Machine-learning estimates for known or invented materials (not first-principles results):

ML-DFT-r2SCAN run on BaScO2F [P4/mmm] finished: stabilisation energy of the hole polaron = 261 meV
ML-DFT-r2SCAN run on MgGeN2 [Pnma] finished: electronic polarizability α_e = 6.17 Å³ per formula unit
ML-DFT-r2SCAN run on Sc4Cu2Ir [R-3m] finished: imaginary part of the dielectric constant due to interband transitions at 1.5 eV = 17.5
ML-optB86b-vdW run on CaB2O3(OH)2 [P21/c] finished: magnetization M = 0.000 μB/atom
ML-DFT-r2SCAN run on HfRh5Sb [P4/mmm] finished: resistivity–mean free path product along the worst axis = 13.5 ×10⁻¹⁶ Ω m²
ML-r2SCAN+rVV10 run on As8Se9 [R-3m] finished: plasma frequency along the direction where it is lowest = 0.36 eV
ML-r2SCAN+rVV10 run on amorphous titanium barium tantalum oxide (Ba/(Ti+Ba+Ta) = 0.24, Ta/(Ti+Ba+Ta) = 0.11) (remark: a learned potential made the glass) finished: average cation coordination number = 6.26
ML-DFT-r2SCAN run on VCo4Ga3 [Im-3m] finished: smallest principal Drude plasma energy ħω_p = 2.07 eV
ML-DFT-r2SCAN run on InGa3Co8Ge3Rh9 [Pmc2_1] finished: ħω_p (intraband, unscreened) = 3.08 eV
ML-DFT-r2SCAN run on nickel antimonide (Ni2Sb3) [P-3m1] finished: gravimetric heat capacity at constant volume (298 K) = 0.247 J/g·K
ML-DFT-r2SCAN run on CuVO3F [P2_1/m] finished: B/G = 2.15
ML-DFT-HSE06 run on NaSrLuF6 [P3] finished: magnetization M = 0.000 μB/atom